Estimates, from a fitted model

ML-estimated hardness [GPa]
Mn₂HfSi₂ (space group Pbcm) = 10.1
BaAg2P4 = 2.83
TaNbVMoNi = 7.3
SrMgC₂O₆ = 3.76
TbCo₃B = 8.3
BaHg₉Se₆Cl₈ = 0.57
Hf₂SiC (space group P6₃/mmc) = 6.6
SnPPd = 4.79